Properties predicted by machine learning for known or invented materials.

GaAs/In0.1875Ga0.8125P on InP(001) by ML-HSE06 with spin–orbit coupling (remark: this method failed a lab check) => Ev(GaAs) - Ev(In0.1875Ga0.8125P) 0.28 eV
TaSi3 on amorphous HfO2 by ML-r²SCAN (remark: a learned potential made the glass) => rigid work of separation 1.76 J/m2
Ca3Hf2O7 (space group Cmc21, orthorhombic) by ML-G0W0 with spin-orbit coupling => predicted bandgap energy 6.84 eV
AgSnTeO6 (space group C2/c, monoclinic) by ML-r²SCAN => hole effective mass 2.27 m₀
amorphous Si45Al40Sr15 oxynitride with 38% N by ML-r²SCAN (remark: a learned potential made the glass) => predicted energy gap including band tails 3.28 eV
film of a-Si0.9Sc0.1O1.95 on GaN by ML-r2SCAN with hybrid band edges (remark: a learned potential made the glass; this method failed a lab check) => conduction-edge offset (barrier for electrons) 4.01 eV
ScAl2N3 (space group P63mc, hexagonal) by ML-r²SCAN => predicted bandgap energy 3.16 eV
NaPtAlO4 (space group Imma), at 300 K by ML-r2SCAN+rVV10 => κ_lat without phonon-isotope scattering 26.1 W m⁻¹ K⁻¹
Si5H4 (space group R-3m) by ML-r²SCAN => G 14.9 GPa
amorphous Sb21Te44Se35 by ML-r2SCAN+rVV10 (remark: a learned potential made the glass) => formation energy E_f -0.01 eV atom⁻¹
Si-Al-B-O-N glass (cation ratio Si:Al:B = 37:35:28, N/(N+O) = 0.51) by ML-r2SCAN+rVV10 (remark: a learned potential made the glass) => material density 2.71 g/cc
Ag (space group P63/mmc, hexagonal), isolated Ge solute atom by ML-r²SCAN => solution energy E_sol (elemental solute reference) 0.40 eV
Ge–Te–Se glass (33 at.% Ge, 36 at.% Te and 31 at.% Se) by ML-r2SCAN+rVV10 (remark: a learned potential made the glass) => Young modulus 19.6 GPa
BaAgVTe3 (space group P21/m) by ML-r2SCAN+rVV10 => ωp 1.03 eV
Ag2CdSiSe4 (space group I-4, tetragonal), Cd on the Si site, at the chemical potential limit most favorable to the defect by ML-r2SCAN with HSE06 band edges (remark: further charges may be stable) => formation energy with the Fermi level at midgap 1.42 eV
ordered AuAl0.5Ga0.5S2 (space group I-4, tetragonal) by ML-r²SCAN => r2SCAN electronic dielectric constant 7.56
AlSi2Ni8Au6 (space group P-1, triclinic) by ML-r²SCAN => predicted bandgap energy 0.00 eV
Fm-3m Pb(110) on Cmc21 Sr2Nb2O7(010) by ML-r2SCAN+rVV10 with HSE06 band edges (remark: this method failed a lab check) => barrier height ΦBn 0.19 eV
Y3Fe4Ge4 (001) surface (space group Immm, orthorhombic) by ML-r²SCAN => E_surf 1.54 J/m2
MgRu2Te5 (space group Imm2, orthorhombic), neutral Te vacancy, at the Te-rich extreme by ML-r2SCAN+rVV10 => formation energy 2.62 eV
Sc3Hf4TaN8 (space group R-3m, rhombohedral) by ML-r²SCAN => compression modulus 266 GPa
Pt2Ge on a Si (001) substrate by ML-r2SCAN with HSE06 band edges (remark: this method failed a lab check) => barrier height ΦBn 0.67 eV
LiCoF4 (space group P21) by ML-r2SCAN+U => hole effective mass 16.3 m₀
W–Hf–B glass (58 at.% W, 17 at.% Hf and 25 at.% B) by ML-r²SCAN (remark: a learned potential made the glass; the modulus is about 15% above a fully relaxed glass's) => Young modulus 233 GPa
SrBe2As2 (space group P-3m1), (10-11) surface by ML-RPBE => RPBE-calculated hydrogen adsorption energy ΔE_H* 0.97 eV
rutile-structured TiO2 (100) with a Cu3Au (111) overlayer by ML-r2SCAN+rVV10 (remark: this method failed a lab check) => work of separation (WoS) 0.65 J/m2
InGaO3 (space group R3c, rhombohedral) by ML-HSE06 => high-frequency dielectric constant ε∞ 4.06
a-ZrO2 covered by largely disordered AlHf, with 4.5 interfacial O atoms per nm² by ML-r²SCAN (remark: a learned potential made the glass; this method failed a lab check) => effective metal work function 3.58 eV
InSCl (space group P-3m1, trigonal) by ML-HSE06 with spin-orbit coupling where it matters, averaged at 300 K, over all directions => average effective mass of holes with the HSE06 hybrid functional 1.94 m₀
La6Y2Al6AgAu9 (space group P2/m) by ML-r²SCAN => ωp 2.96 eV
Zn0.75Mg0.25S0.8125Te0.1875/Ge0.96875Sn0.03125 on Si0.71875Ge0.28125(001) by ML-HSE06 with spin–orbit coupling (remark: this method failed a lab check) => Ev(Zn0.75Mg0.25S0.8125Te0.1875) - Ev(Ge0.96875Sn0.03125) -1.74 eV
orthorhombic BaTiO3 (100)/BAs (100) junction by ML-r2SCAN+rVV10 with HSE06 band edges => Ev(BaTiO3) - Ev(BAs) -3.12 eV